Estimates from a network trained on simulations for materials that may not exist (not calculations)

According to ML-r2SCAN with HSE06 band edges, Al on Mg's site in Mg2Mo3O8 (P63mc) (in the growth that favours it most) (remark: further charges may be stable) has a defect formation energy with EF halfway between the VBM and CBM of -0.28 eV.

At the ML-r2SCAN+rVV10 with HSE06 band edges level, Vac_Au in Rb3K2AuSb2 (Cc) (growth conditions most conducive to defect formation) (remark: further charges may be stable) shows a defect formation energy with EF halfway between the VBM and CBM of 0.67 eV.

According to ML-r2SCAN with HSE06 band edges, interstitial H in ScInF4 (C2/c) (in the growth that favours it most) (remark: further charges may be stable) has a defect formation energy with EF halfway between the VBM and CBM of 1.73 eV.

At the ML-r2SCAN+rVV10 with HSE06 band edges level, Mg_Ca in ordered Ba0.75Sr2Ca0.25As3P (Pc) (growth conditions most conducive to defect formation) (remark: further charges may be stable) shows a defect formation energy with EF halfway between the VBM and CBM of 0.58 eV.

According to ML-r2SCAN with HSE06 band edges, Ti on Al's site in Al4C3 (R-3m) (in the growth that favours it most) (remark: further charges may be stable) has a defect formation energy with EF halfway between the VBM and CBM of 1.16 eV.

At the ML-r2SCAN with HSE06 band edges level, C_Sb in IrSb2 (P21/c) (growth conditions most conducive to defect formation) (remark: further charges may be stable) shows a defect formation energy with EF halfway between the VBM and CBM of 4.07 eV.

At the ML model of the study of a defect (r2SCAN, against HSE06's band edges) level, Mg_Cu in Cu2GeTeS2 (Imm2) (remark: further charges may be stable) shows a defect formation energy at mid-gap under the most favorable growth conditions of 0.77 eV.

At the ML model of the study of a defect (r2SCAN+rVV10, against HSE06's band edges) level, Zn_i in Bi2InS4Cl (C2/m) (remark: further charges may be stable) shows a defect formation energy at mid-gap under the most favorable growth conditions of 0.29 eV.

At the ML-r2SCAN+rVV10 with HSE06 band edges level, Ca on Ga's site in Cu2GaAlTe4 (I-4) (in the growth that favours it most) (remark: further charges may be stable) shows a defect formation energy with EF halfway between the VBM and CBM of 0.97 eV.

At the ML-r2SCAN with HSE06 band edges level, Bi_F in zinc hexafluorostannate (ZnSnF6) (R-3) (growth conditions most conducive to defect formation) (remark: further charges may be stable) shows a defect formation energy with EF halfway between the VBM and CBM of 1.53 eV.

According to ML-r2SCAN with HSE06 band edges, Al_i in C2A (Ca2Al2O5) (Fmmm) (growth conditions most conducive to defect formation) (remark: further charges may be stable) has a defect formation energy with EF halfway between the VBM and CBM of 1.14 eV.

According to an ML model of the study of a defect (r2SCAN, against HSE06's band edges), B_i in PbScAlS4 (P21) (remark: further charges may be stable) has a defect formation energy at mid-gap under the most favorable growth conditions of 1.59 eV.

At the ML-r2SCAN with HSE06 band edges level, Tl_i in TlPa3O8 (P-3m1) (growth conditions most conducive to defect formation) (remark: further charges may be stable) shows a defect formation energy with EF halfway between the VBM and CBM of 2.10 eV.

According to ML-r2SCAN with HSE06 band edges, Ce on Sr's site in Sr2CuO2Br (R-3m) (in the growth that favours it most) (remark: further charges may be stable) has a defect formation energy with EF halfway between the VBM and CBM of 2.52 eV.

At the ML-r2SCAN+rVV10 with HSE06 band edges level, Sb_Te in ordered ZnTe0.5Se0.5 (Cm) (growth conditions most conducive to defect formation) (remark: further charges may be stable) shows a defect formation energy with EF halfway between the VBM and CBM of 0.46 eV.

According to an ML model of the study of a defect (r2SCAN, against HSE06's band edges), In_Mo in Zn2Mo3O8 (P63mc) (remark: further charges may be stable) has a defect formation energy at mid-gap under the most favorable growth conditions of 2.35 eV.